Compound; Functional; Remark; Estimated Tauc optical gap [eV]
amorphous Si38Ge28S34; ML-r2SCAN with HSE06's shift; "a learned potential made the glass; this method failed a lab check"; 1.22